# Approximate values from a learned model for materials that may not exist (not calculations)

ML-HSE06 predicts that the Sb<sub>Ge</sub> defect in ordered GeSe<sub>0.25</sub>S<sub>0.75</sub> [P-1] (remark: further charges may be stable) has a (0/+) thermodynamic transition level above the valence band edge of 1.33 eV.
ML-r2SCAN+rVV10 with HSE06 band edges predicts that interstitial Li in MgTe [P63/mmc] (remark: further charges may be stable) has a (0/+) thermodynamic transition level above the valence band edge of 1.50 eV.